ML estimates for real and hypothetical materials (not calculations):

BaMg2Al2 [I4/mmm] / ML-DFT (r2SCAN) / ratio of absorption cross-section to particle volume for a small sphere suspended in water at wavelengths of 400 to 700 nm 18.2 μm²/μm³